Predictions of a model fitted to DFT.

Q: What does ML-r2SCAN with HSE06's shift give for amorphous Si0.82Ta0.18Ox (remark: a learned potential made the glass; this method failed a lab check)?
A: The predicted Tauc gap is 5.6 eV.